Rough figures, taken from calculations and perturbed at random

approximate HSE predicts that F on O's site next to Mg on Hf's site in monoclinic HfO2 (P21/c) (remark: the host may rearrange around F_O–Mg_Hf(+1)) has a (+1/-1) thermodynamic transition level below the conduction band edge of 5.16 eV. approximate HSE gives C on O's site next to Ca on Ga's site in beta-Ga2O3 (C2/m) a pairing energy (positive = bound) for C_O′ + Ca_Ga′ → (C_O-Ca_Ga)′′ of -0.94 eV.